Surrogate-model predictions (not calculations).

[ML-r2SCAN] trigonal PdMnPoO6 (P-31c), neutral O monovacancy (V_O), O-rich limit: energy of formation = 1.81 eV
[ML-r²SCAN+rVV10] trigonal Rb12SiH6IrI10 (P3m1): CBM effective mass = 4.3 m_e
[ML-r²SCAN with HSE06 band edges] Au2ZnSiSe4 (P1), Au vacancy (remark: further charges may be stable): acceptor ionization energy (0/−) = 0.11 eV
[ML-r2SCAN] orthorhombic La12Ti4Al3InSi4 (Pmm2): enthalpy of formation = -0.43 eV atom⁻¹
[ML-r2SCAN] orthorhombic Li2Cu2O3(010) (Ama2): surface energy γ = 0.85 J/m2
[ML-r2SCAN] KRaGdSO6 (F-43m): hole effective mass = 2.66 m_e
[ML-r²SCAN+rVV10] trigonal HfVAt6 (P-31m), temperature: 300: κL (avg., isotopically pure, 300 K, r2SCAN-BTE) = 1.32 W/mK
[ML-r²SCAN+rVV10] bilayer of NbTe2I2 (remark: this method failed a lab check): W_sep = 0.238 J/m2